Formula	Functional	Remark	E_c − E_F at the interface [eV]
TaIr3(110) (Pm-3m) contact to Cu2HgGeS4(110) (I-42m)	ML-r2SCAN+rVV10 with HSE06 band edges	this method failed a lab check	0.36
Bi2Ir2O7(111) (Fd-3m) contact to Pb3O4(110) (Pbam)	ML-r2SCAN+rVV10 with HSE06 band edges	this method failed a lab check	0.15
ZrSi(010) (Cmcm) contact to LiB3O5(100) (Pna21)	ML-r2SCAN+rVV10 with HSE06 band edges	this method failed a lab check	3.20
ZrRh3(111) (Pm-3m) contact to SrS2(112) (I4/mcm)	ML-r2SCAN+rVV10 with HSE06 band edges	this method failed a lab check	1.21
PtCoO2(11-20) (R-3m) contact to CaS(100) (Fm-3m)	ML-r2SCAN+rVV10 with HSE06 band edges	this method failed a lab check	1.69
TiSe2(0001) (P-3m1) contact to Ba2TiSi2O8(110) (P4bm)	ML-r2SCAN+rVV10 with HSE06 band edges	this method failed a lab check	3.30
NiAl(110) (Pm-3m) contact to V2MoO8(010) (Cmm2)	ML-r2SCAN+rVV10 with HSE06 band edges	this method failed a lab check	-0.13
Au(111) (Fm-3m) contact to AgAlTe2(110) (I-42d)	ML-r2SCAN+rVV10 with HSE06 band edges	this method failed a lab check	1.16
Pd3S(110) (Cmcm) contact to PtAs2(110) (Pa-3)	ML-r2SCAN+rVV10 with HSE06 band edges	this method failed a lab check	0.32
Re(0001) (P63/mmc) contact to Ta2O5(100) (C2/c)	ML-r2SCAN+rVV10 with HSE06 band edges	this method failed a lab check	0.89
PdAs2(100) (Pa-3) contact to Si(100) (Fd-3m)	ML-r2SCAN+rVV10 with HSE06 band edges	this method failed a lab check	0.64
W5Si3(110) (I4/mcm) contact to SrAgP(0001) (P63/mmc)	ML-r2SCAN+rVV10 with HSE06 band edges	this method failed a lab check	0.88